# Predictions of a model fitted to DFT for real and hypothetical materials (not calculations)

With ML-r2SCAN+rVV10, we obtain for Ga$_2$SnTe (space group I$\bar{4}$2d) a Debye temperature of the mean phonon frequency of 258 K.

With ML-r²SCAN, we obtain for SmOF (space group R-3m) a Debye temperature of the mean phonon frequency of 536 K.

Calculations on Ba$_2$F$_{11}$FeMn$_2$O (space group Cm) with ML-r2SCAN+U yield a Debye temperature of the mean phonon frequency of 503 K.

Calculations on Ag$_2$GeHgS$_4$ (space group Pmn2$_1$) with ML-r²SCAN yield a Debye temperature of the mean phonon frequency of 332 K.

With ML-r²SCAN, we obtain for H$_4$MgSr (space group Cmc2$_1$) a Debye temperature of the mean phonon frequency of 1289 K.

Calculations on Ac$_6$O$_{12}$Te (space group R$\bar{3}$) with ML-r²SCAN yield a Debye temperature of the mean phonon frequency of 530 K.

With ML-r²SCAN, we obtain for F$_4$LuNa (space group P$\bar{3}$) a Debye temperature of the mean phonon frequency of 482 K.

Calculations on CuAsTe3 (space group R-3) with ML-r2SCAN+rVV10 yield a Debye temperature of the mean phonon frequency of 209 K.

Calculations on FSeSm (space group P4/nmm) with ML-r²SCAN yield a Debye temperature of the mean phonon frequency of 340 K.

Calculations on FeNi$_2$O$_6$Sb (space group R3) with ML-r2SCAN+U yield a Debye temperature of the mean phonon frequency of 711 K.

With ML-r²SCAN, we obtain for Sc5Ge3 (space group P63/mcm) a Debye temperature of the mean phonon frequency of 352 K.

Calculations on AsFeO$_9$W$_2$ (space group Pc) with ML-r²SCAN yield a Debye temperature of the mean phonon frequency of 725 K.

With ML-r²SCAN, we obtain for double perovskite Ca$_3$O$_6$W a Debye temperature of the mean phonon frequency of 646 K.

Calculations on Ba$_5$O$_8$Ra$_5$S$_2$ (space group I4/mmm) with ML-r2SCAN+rVV10 yield a Debye temperature of the mean phonon frequency of 304 K.

With ML-r²SCAN, we obtain for CoKO$_2$Se$_2$Sr$_2$ (space group P$\bar{4}$m2) a Debye temperature of the mean phonon frequency of 366 K.

Calculations on S$_2$Sr$_3$Te (space group P$\bar{3}$m1) with ML-r2SCAN+rVV10 yield a Debye temperature of the mean phonon frequency of 264 K.

Calculations on Ta3W(PO4)6 (space group R3) with ML-r2SCAN+U yield a Debye temperature of the mean phonon frequency of 962 K.

With ML-r²SCAN, we obtain for Be$_3$O$_{13}$Si$_3$Zn$_4$ (space group P$\bar{4}$3n) a Debye temperature of the mean phonon frequency of 959 K.

Calculations on CsSrBr3 (space group Pm-3m) with ML-r2SCAN+rVV10 yield a Debye temperature of the mean phonon frequency of 159 K.

With ML-r2SCAN+rVV10, we obtain for S$_3$TeZn$_4$ (space group R3m) a Debye temperature of the mean phonon frequency of 356 K.

Calculations on GaLaOSe$_2$ (space group Pbcm) with ML-r²SCAN yield a Debye temperature of the mean phonon frequency of 375 K.

Calculations on AgAlGe$_2$S$_8$ (space group P2$_1$) with ML-r²SCAN yield a Debye temperature of the mean phonon frequency of 451 K.

Calculations on CuGe$_2$O$_9$V$_3$ (space group P6$_3$/mmc) with ML-r2SCAN+U yield a Debye temperature of the mean phonon frequency of 742 K.

Calculations on K$_2$STeTl (space group P2$_1$/m) with ML-r2SCAN+rVV10 yield a Debye temperature of the mean phonon frequency of 209 K.

Calculations on V4Fe2Si5 (space group Ibam) with ML-r²SCAN yield a Debye temperature of the mean phonon frequency of 544 K.

With ML-r²SCAN, we obtain for Ag$_3$La$_4$LiO$_4$Se$_4$ (space group Pmc2$_1$) a Debye temperature of the mean phonon frequency of 353 K.

Calculations on CaSe$_6$Sr$_5$ (space group C2/m) with ML-r2SCAN+rVV10 yield a Debye temperature of the mean phonon frequency of 240 K.

With ML-r2SCAN+U+rVV10, we obtain for InGeVF6 (space group P1) a Debye temperature of the mean phonon frequency of 458 K.

With ML-r²SCAN, we obtain for SSn (space group Pc) a Debye temperature of the mean phonon frequency of 279 K.

Calculations on CaK$_2$O$_7$V$_2$ (space group P$\bar{1}$) with ML-r2SCAN+U yield a Debye temperature of the mean phonon frequency of 668 K.

Calculations on CrK$_2$O$_4$ (space group Cmcm) with ML-r²SCAN yield a Debye temperature of the mean phonon frequency of 649 K.

Calculations on CoO$_6$PdTe (space group P$\bar{3}$1c) with ML-r2SCAN+U yield a Debye temperature of the mean phonon frequency of 767 K.